H2 O1 Rb2 in C2/c, monoclinic
functional: ML-r2SCAN+rVV10
mean electron mass: 0.70 m_e

Cl16 K8 Mg1 Pb3 in C2/m, monoclinic
functional: ML-r2SCAN+rVV10
mean electron mass: 1.33 m_e

Ba1 I1 La1 O2 in Cmcm, orthorhombic
functional: ML-r2SCAN+rVV10
mean electron mass: 0.67 m_e

MnSiN2 in Pna21
functional: ML-r2SCAN
mean electron mass: 3.1 m_e

Cl8 La1 Rb5 in P2, monoclinic
functional: ML-r2SCAN+rVV10
mean electron mass: 36 m_e

Re3MnGa2Al2Si4 in P-1
functional: ML-r2SCAN
mean electron mass: 1.13 m_e

C$_{9}$H$_{10}$ClNO$_{4}$Se in P$\bar{1}$, triclinic
functional: ML-r2SCAN+rVV10
mean electron mass: 5.4 m_e

Mg1 Sb2 Se4 in Cmc2$_{1}$, orthorhombic
functional: ML-r2SCAN+rVV10
mean electron mass: 0.34 m_e

C$_{10}$H$_{10}$CdCl$_{2}$B$_{2}$ in P$\bar{1}$, triclinic
functional: ML-r2SCAN+rVV10
mean electron mass: 3.3 m_e

Ca2 Ge5 Na2 O13 in P$\bar{1}$, triclinic
functional: ML-r2SCAN
mean electron mass: 0.45 m_e

UBr3·7H2O in P-1
functional: ML-r2SCAN+rVV10
mean electron mass: 1.04 m_e

F8 Li3 Na1 Nb4 O8 in P2$_{1}$/c, monoclinic
functional: ML-r2SCAN
mean electron mass: 4.1 m_e

Fe2 Mn3 O14 Rh2 Zn3 in R3m, rhombohedral
functional: ML-r2SCAN+U
mean electron mass: 2.9 m_e

Au3 S4 V1 in P$\bar{4}$3m, cubic
functional: ML-r2SCAN+rVV10
mean electron mass: 3.0 m_e

La1 Nb4 Nd3 O16 in Cm, monoclinic
functional: ML-r2SCAN
mean electron mass: 2.9 m_e

Li7 Mn8 Na1 O32 in I$\bar{4}$2d, tetragonal
functional: ML-r2SCAN+U
mean electron mass: 6.9 m_e